Surrogate-model predictions

| Crystal | Method | Remark | Work of separation [J/m²] |
|---|---|---|---|
| film of Ir(111) on Nb3Sn(111) | estimated r2SCAN+rVV10 | - | 5.2 |
| film of Y5Ge3(0001) on Tc(0001) | estimated r2SCAN+rVV10 | - | 3.1 |
| film of PdCu3(110) on HfS3(001) | estimated r2SCAN+rVV10 | this method failed a lab check: work of separation | 1.4 |
| film of Ba4Sb2O(001) on hexagonal GaN(10-10) | estimated r2SCAN+rVV10 | - | 1.5 |
| film of Na(110) on PdTe2(0001) | estimated r2SCAN+rVV10 | - | 1.2 |
| Fd-3m LuRh2(110) on P-31m Ta2N(10-10) | estimated r2SCAN+rVV10 | - | 4.1 |
| Fm-3m ThP(100) on P-3m1 CaMg2As2(10-11) | estimated r2SCAN+rVV10 | this method failed a lab check: work of separation | 1.2 |
| film of InSiTe3(0001) on Li2CeP2(0001) | estimated r2SCAN+rVV10 | - | 0.5 |
| film of RhF3(0001) on ZnPdF6(0001) | estimated r2SCAN+rVV10 | - | 2.5 |
| film of HfSiO4(101) on CuRhO2(01-12) | estimated r2SCAN+rVV10 | - | 1.4 |
| film of Zr3Ge(100) on AlP(100) | estimated r2SCAN+rVV10 | this method failed a lab check: work of separation | 3.4 |
| film of Cu6Sn5(100) on LaPb3(110) | estimated r2SCAN+rVV10 | - | 1.5 |